crystal  space group  system  functional  remark  result
Fr3Bi5Mo6Os2O32  Imm2  -  ML-r2SCAN meta-GGA  -  estimated band gap 1.07 eV
hexagonal Co(10-11) deposited on SrBi2O4(100)  -  -  ML-r2SCAN+rVV10  this method failed a lab check  work of separation 0.92 J/m²
(10-14) Ga3S surface  R-3m  -  ML-r2SCAN+rVV10  -  surface energy 0.52 J/m2
BaThN2  I41/amd  -  ML-HSE06 hybrid DFT  -  estimated band gap 1.12 eV
antifluorite Na2Te  -  -  ML-GW (G0W0 from r2SCAN)  -  estimated band gap 3.91 eV
amorphous bismuth-aluminum-niobium (54 at.% Bi, 27 at.% Al and 19 at.% Nb)  -  -  ML-r2SCAN meta-GGA  a learned potential made the glass; the modulus is about 15% above a fully relaxed glass's  Young's modulus 48.7 GPa
amorphous Ti70Mg23Hf7 oxide  -  -  ML-r2SCAN+rVV10  a learned potential made the glass  density 4.28 g/cm³
Ti3Pd5 on 6H-SiC(000-1)  -  -  ML-r2SCAN meta-GGA  -  interface energy 1.49 J/m²
KCrTeO6  P312  -  ML-r2SCAN meta-GGA  -  hole mass 8.7 m_e
SnAu3 on amorphous ZrO2  -  -  ML-r2SCAN meta-GGA  a learned potential made the glass  unrelaxed work of separation 0.57 J/m²
NaTaSb2O6  Pa-3  -  ML-r2SCAN meta-GGA  -  shear modulus 39.6 GPa
Ag  Fm-3m  dilute S solute  ML-r2SCAN meta-GGA  -  heat of solution from its element 0.40 eV
Nb3Ga on InAs(001)  -  -  ML-r2SCAN with HSE06 band edges  this method failed a lab check  electron barrier -0.37 eV
amorphous Si42La35Y23 oxide  -  -  an ML model of a learned potential  -  density 4.61 g/cm³
Y6SiTe4  Cmcm  -  ML-r2SCAN+rVV10  -  plasma frequency 2.08 eV
SrYScO4  Pnma  Y diffusion via vacancies, ion charge: 2, path: the easiest  ML-r2SCAN on a learned potential's paths  -  migration barrier 2.56 eV
Au(001)/zircon-structured ScPO4(100)  -  -  ML-r2SCAN+rVV10 with HSE06 band edges  -  electron barrier 2.48 eV
YCuMg14O16  P4/mmm  -  ML-r2SCAN meta-GGA  -  electron effective mass 0.39 m_e
Sc4Al6Fe6CuRh5  P4/mmm  -  ML-DFT-LDA  -  bulk modulus 176 GPa
Ru7B3(10-10)/hexagonal CdS(11-20) stack  -  -  ML-r2SCAN+rVV10 with HSE06 band edges  this method failed a lab check  electron barrier 0.18 eV
monolayer Sb2Te3 on ZrSiTe  -  -  ML-r2SCAN+rVV10 with HSE06 band edges  this method failed a lab check  electron barrier 0.39 eV
MoRhPt  C2/m  -  ML-r2SCAN meta-GGA  -  plasma frequency 5.70 eV
Sn0.90625Si0.09375/Cd0.0625Mg0.9375S0.5625Se0.4375 heterojunction, coherently strained to (001)-oriented Si0.5Ge0.5  -  -  ML-HSE06 + spin-orbit coupling  this method failed a lab check  hole barrier from the first layer into the second 2.51 eV
Ba3Hf5B8  Pmmm  -  ML-r2SCAN meta-GGA  -  bulk modulus 70 GPa